Estimates, from a fitted model

# ML-estimated elastic constant C11 [GPa]; ML-estimated Vickers hardness [GPa]; ML-estimated melting point [K]; ML-estimated heat of formation [eV/at.]; ML-estimated atomic volume Ω [Å³ per atom]
TiB$_{12}$, 450, 32.8, 2200, -0.23, 7.54
Zn5CdSe6, 90, 1.41, 1578, -0.84, 23.6
K$_4$Tl$_3$Zn$_2$Hg$_3$F$_{17}$, 90, 1.57, 814, -2.24, 16.53
Tl$_3$PO$_3$, 47, 1.47, 735, -1.41, 19.82
CrScCo, 210, 5.6, 1483, -0.20, 14.57
YMg3P3, 130, 4.93, 1758, -1.08, 21.4
Tb$_2$GdI$_9$, 33, 0.84, 1013, -1.59, 42.1